{"formula": "NaVO₃ (sodium vanadium oxide)", "sg": "P1̄", "case": "oxygen interstitial (Oᵢ)", "xc": "ML-HSE06", "remark": "further charges may be stable", "transition level ε(-1/0) measured from the VBM [eV]": 3.07}
{"formula": "NaBa₃TaS₆ (sodium barium tantalum sulfide)", "sg": "R3̄c", "case": "barium-site vacancy (V_Ba)", "xc": "ML-r2SCAN with HSE06 band edges", "remark": "further charges may be stable", "transition level ε(-1/0) measured from the VBM [eV]": 0.66}
{"formula": "ordered Mg₀.₅Zn₀.₅SnAs₂", "sg": "I4̄", "case": "substitutional lithium impurity at the zinc site (Li_Zn)", "xc": "ML-DD-RSH-CAM", "remark": "further charges may be stable", "transition level ε(-1/0) measured from the VBM [eV]": 0.00}
{"formula": "AlICl6", "sg": "P21", "case": "O on Cl's site", "xc": "ML-r2SCAN+rVV10 with HSE06 band edges", "remark": "further charges may be stable", "transition level ε(-1/0) measured from the VBM [eV]": 1.79}
{"formula": "CaY₂Se₄ (calcium yttrium selenide)", "sg": "Cmcm", "case": "substitutional chromium impurity at the calcium site (Cr_Ca)", "xc": "ML-HSE06", "remark": "further charges may be stable", "transition level ε(-1/0) measured from the VBM [eV]": 1.47}
{"formula": "orthorhombic Ru₂Si₃", "case": "substitutional gallium impurity at the silicon site (Ga_Si)", "xc": "ML-HSE06", "remark": "further charges may be stable", "transition level ε(-1/0) measured from the VBM [eV]": 0.00}
{"formula": "BaBe₂SnS₄ (barium beryllium tin sulfide)", "sg": "P3₁21", "case": "beryllium-site vacancy (V_Be)", "xc": "ML-HSE06", "remark": "further charges may be stable", "transition level ε(-1/0) measured from the VBM [eV]": 0.39}
{"formula": "ordered BaSe₀.₈S₀.₂", "sg": "Immm", "case": "substitutional nitrogen impurity at the selenium site (N_Se)", "xc": "ML-HSE06", "remark": "further charges may be stable", "transition level ε(-1/0) measured from the VBM [eV]": 1.87}
{"formula": "CaWO₄ (calcium tungsten oxide)", "sg": "I4₁/a", "case": "substitutional palladium impurity at the calcium site (Pd_Ca)", "xc": "ML-HSE06", "remark": "further charges may be stable", "transition level ε(-1/0) measured from the VBM [eV]": 3.98}
{"formula": "LaOBr", "sg": "P4/nmm", "case": "oxygen-on-bromine antisite (O_Br)", "xc": "ML-r2SCAN with HSE06 band edges", "remark": "further charges may be stable", "transition level ε(-1/0) measured from the VBM [eV]": 2.05}
{"formula": "CsBaVS₄ (cesium barium vanadium sulfide)", "sg": "Pnma", "case": "sulfur-site vacancy (v_S)", "xc": "ML-r2SCAN+rVV10 with HSE06 band edges", "remark": "further charges may be stable", "transition level ε(-1/0) measured from the VBM [eV]": 2.51}
{"formula": "orthorhombic perovskite GdGaO₃", "case": "substitutional nitrogen impurity at the oxygen site (N_O)", "xc": "ML-HSE06", "remark": "further charges may be stable", "transition level ε(-1/0) measured from the VBM [eV]": 2.25}
{"formula": "Ti3O3N2", "sg": "Cmcm", "case": "Al on Ti's site", "xc": "ML-HSE06", "remark": "further charges may be stable", "transition level ε(-1/0) measured from the VBM [eV]": 0.33}
{"formula": "Cu6NbVTe8", "sg": "P-42m", "case": "F on Te's site", "xc": "ML-r2SCAN+rVV10 with HSE06 band edges", "remark": "further charges may be stable", "transition level ε(-1/0) measured from the VBM [eV]": 0.97}
{"formula": "ordered Cs₀.₅K₀.₅FeS₂", "sg": "C2", "case": "cesium-on-potassium antisite (Cs_K)", "xc": "ML-HSE06", "remark": "further charges may be stable", "transition level ε(-1/0) measured from the VBM [eV]": 2.63}
{"formula": "ordered CuIn₀.₅Al₀.₅Te₂", "sg": "I4̄", "case": "indium-site vacancy (V_In)", "xc": "ML-r2SCAN+rVV10 with HSE06 band edges", "remark": "further charges may be stable", "transition level ε(-1/0) measured from the VBM [eV]": 0.07}